## CuAu(101)/SrO(110)
ML-r2SCAN+rVV10 with HSE06 band edges results
electron barrier: 2.11 eV

## interface of Ca₀.₅Pb₀.₅TiO₃ with CaHfO₃ on Sr₀.₅Ca₀.₅HfO₃(001)
an ML model of a dielectric-dependent hybrid with spin–orbit coupling results
remark: this method failed a lab check
electron barrier from the first layer into the second: 2.72 eV

## amorphous Ti₀.₇₁Zr₀.₂₁P₀.₀₈O₂.₀₄
ML-r2SCAN+rVV10 results
remark: a learned potential made the glass
density: 4.11 g/cm³

## interface between YGa₆ and BeTe(110)
ML-DFT-r2SCAN results
interface energy: -0.07 J/m²

## NiSi₂(111)–1L-HfS₂ interface
ML-r2SCAN+rVV10 with HSE06 band edges results
remark: this method failed a lab check
electron barrier: 0.35 eV

## AlAuLa (space group Pnma)
ML-DFT-r2SCAN results
remark: without LO-TO splitting
highest zone-center phonon: 253 cm-1

## Ga₄Ba₇Ge₉ (space group Fmm2)
ML-DFT-r2SCAN results
plasma frequency: 1.90 eV

## amorphous SiO₂/HfO₂ stack with a layer of nitrogen oxide at a cation areal density of 10.9×10¹⁴ cm⁻²
ML-DFT-r2SCAN results
remark: a learned potential made the glass; this method failed a lab check; the HfO2 is largely crystalline
threshold shift: -0.929 V

## Hg₃YGe₃N₇ (space group P1), (100)-oriented surface, from the bulk band edges
ML-DFT-HSE06 results
ionization potential: 5.88 eV

## interface of Al₀.₇₅Ga₀.₂₅As₀.₄₃₇₅P₀.₅₆₂₅ with AlAs on InP(001)
ML-HSE06 with spin–orbit coupling results
remark: this method failed a lab check
electron barrier from the first layer into the second: 0.17 eV

## amorphous Si14.1Y13Al10O62.8
an ML model of a learned potential results
density: 3.54 g/cm³

## Ir(111)/VC(001)
ML-r2SCAN+rVV10 results
remark: this method failed a lab check
work of separation: 3.33 J/m²

## interface of Hg₀.₅Cd₀.₃₁₂₅Mg₀.₁₈₇₅Se with In₀.₂₅Al₀.₆₂₅Ga₀.₁₂₅As₀.₃₁₂₅Sb₀.₆₈₇₅ on GaSb(001)
ML-HSE06 with spin–orbit coupling results
remark: this method failed a lab check
electron barrier from the first layer into the second: 1.24 eV

## PdC2 (space group Pa-3), (100) surface
ML-DFT-r2SCAN results
work function: 4.72 eV

## solid solution of germanium in copper at a temperature of 800 K
ML-DFT-r2SCAN results
free energy of segregation to grain boundaries: -0.38 eV

## amorphous Hf62Ti26Zr12 oxide
ML-r2SCAN with HSE06's shift results
remark: a learned potential made the glass; this method failed a lab check
estimated Tauc gap: 4.33 eV

## Hf2Te5 (space group P-3m1)
ML-DFT-PBEsol results
estimated band gap: 0.00 eV

## Gd5Ag6 (space group Cmmm), neutral Gd vacancy, Gd-rich
ML-DFT-r2SCAN results
formation energy: 1.89 eV

## MgNiGePtO₆ (space group P1)
ML-DFT-r2SCAN results
mean linear thermal expansion at 300 K: 6.6 ppm/K

## amorphous Zr₀.₆₁Mg₀.₃₉O₁.₆₁
ML-DFT-r2SCAN results
remark: a learned potential made the glass
static dielectric constant: 19.6

## SnKAsS₄ (space group P2₁/c), sulfur vacancy, in the growth that favours it most
ML-r2SCAN with HSE06 band edges results
remark: further charges may be stable
formation energy with Fermi level in mid gap: 0.80 eV

## TaB₄WO₈ (space group I4̄2d)
ML-r2SCAN+U results
bulk modulus: 226 GPa

## ScLaGe₃ (space group P6₃/mmc)
ML-DFT-r2SCAN results
plasma frequency: 2.95 eV

## β-Al1.25In0.25Ga0.5O3/β-ScGaO3 on β-Al0.5In0.5GaO3(010)
an ML model of a dielectric-dependent hybrid with spin–orbit coupling results
remark: this method failed a lab check
hole barrier from the first layer into the second: -0.27 eV

## amorphous S47Ba38Ge12B3 oxide
ML-r2SCAN+rVV10 results
remark: a learned potential made the glass
formation energy: -2.41 eV/atom

## amorphous TaBO4 on monolayer MoS2
ML-r2SCAN with hybrid band edges results
remark: a learned potential made the glass; this method failed a lab check
electron barrier: 1.39 eV

## ScSrBaTeO₆ (space group Fm3̄m), neutral oxygen vacancy, O-rich
ML-DFT-r2SCAN results
formation energy: 3.15 eV

## SnNi₃Y₂Si₄ (space group P4̄m2)
ML-DFT-r2SCAN results
estimated band gap: 0.00 eV

## SrTa₂O₆(100) (Pnma) on a MoTe₂(0001) (P6₃/mmc) substrate
ML-r2SCAN+rVV10 with HSE06 band edges results
valence offset (film less substrate): -3.00 eV

## Ti₆CuHgC₃Bi (space group R3m)
ML-DFT-r2SCAN results
mean linear thermal expansion at 300 K: 9.3 ppm/K

## Mo₇Bi₁₂Sc₉O₃₃ (space group Cmc2₁), neutral molybdenum vacancy, Mo-rich
ML-DFT-r2SCAN results
formation energy: 1.27 eV

## Pd₃S(110) (Cmcm)/GaAs(110) (F4̄3m) stack
ML-r2SCAN+rVV10 with HSE06 band edges results
remark: this method failed a lab check
electron barrier: 0.84 eV